We used a machine-learned model to estimate what the named method would give for every value below; these are not calculations or measurements. Some random noise has been added.

Using estimated r2SCAN, we find that the best-site segregation energy for the Ag interstitial in the interfacial region of RhTe2/Ge(110) (remark: an idealized interface) is -1.39 eV.
[estimated r2SCAN] The bulk-to-interface transfer energy (dopant energy at the best interface site minus that in the semiconductor) for the Cl_i defect at the buried interface of RhGe-covered Si(001) (remark: an idealized interface) is -1.7 eV.
For the segregation energy per dopant atom for Ga occupying one Si site at the Er (hcp)/Si(110) interface (remark: an idealized interface), the estimated r2SCAN value is -0.87 eV.
Estimated r2SCAN | an extra Ni atom between lattice sites at an interface site in the Ti3Rh5 (relaxed from COD 1523696)/SiGe(110) stack (remark: an idealized interface) | segregation energy (best interface site versus semiconductor bulk, negative values favour pile-up) | -1.05 eV
